Q: What does ML-r2SCAN+rVV10 with HSE06 band edges give for P-3m1 SrMg2N2(0001) on Pnma NaMgF3(010)?
A: The VBO (film − the substrate) is 5.6 eV.

Task: estimate the ML-r2SCAN+rVV10 with HSE06 band edges result for NaCl(100) (Fm-3m) on top of Si(110) (Fd-3m), lattice match 4.
Answer: VBO (film − the substrate) -3.4 eV

Task: estimate the ML-r2SCAN+rVV10 with HSE06 band edges result for ZnSe(100) (F-43m) on top of InP(100) (F-43m), lattice match 2.
Answer: VBO (film − the substrate) -0.3 eV

Q: What does ML-r2SCAN+rVV10 with HSE06 band edges give for CaSnO<sub>3</sub>(0001) (R-3) on top of Si<sub>3</sub>N<sub>4</sub>(10-10) (P6<sub>3</sub>/m), lattice match 2?
A: The VBO (film − the substrate) is -2.1 eV.

Q: What does ML-r2SCAN+rVV10 with HSE06 band edges give for Li<sub>3</sub>Sb(110) (Fm-3m) on top of MoS<sub>2</sub>(0001) (P6<sub>3</sub>/mmc)?
A: The VBO (film − the substrate) is 1.1 eV.

Task: estimate the ML-r2SCAN+rVV10 with HSE06 band edges result for P-3m1 HfS2(0001) on R3m GeTe(11-20), fit 2.
Answer: VBO (film − the substrate) -1.6 eV

Q: What does ML-r2SCAN+rVV10 with HSE06 band edges give for Pr<sub>2</sub>O<sub>3</sub>(01-11) (P-3m1) on top of BaSiO<sub>3</sub>(001) (P2<sub>1</sub>2<sub>1</sub>2<sub>1</sub>) (remark: 4f levels left out)?
A: The VBO (film − the substrate) is 1.2 eV.

Q: What does ML-r2SCAN+rVV10 with HSE06 band edges give for LaBr<sub>3</sub>(10-10) (P6<sub>3</sub>/m) on top of ZnAl<sub>2</sub>Te<sub>4</sub>(100) (I-4)?
A: The VBO (film − the substrate) is -1.5 eV.